Surrogate-model predictions for real and hypothetical materials (not calculations)

When the (01-1) surface of BiTiO4 (P-1) is calculated with ML-r2SCAN, the ionisation energy is 6.48 eV.